Estimates for ideal, clean interfaces

{"compound": "Fd-3m Ca2Nb2O7(110) on R-3m SrZrN2(10-14)", "method": "estimated r2SCAN+rVV10", "ideal work of separation [J/m2]": 1.3}